These calculated values have been blurred a little, so none is exact

When the interstitial Hf atom in charge state +4 in LaAlO3 (space group R-3c) (rhombohedral) is calculated with approximate r2SCAN (remark: In r2SCAN a form with the displaced host atom further from the guest, or the host further rearranged, lies up to 0.5 eV below the lowest compact form), the migration energy (in all three dimensions) is 3.03 eV.
We ran approximate r2SCAN on interstitial Ge diffusion in BN (space group F-43m) (zinc-blende, charge 0) and found that its migration barrier (in all three dimensions) is 5.94 eV.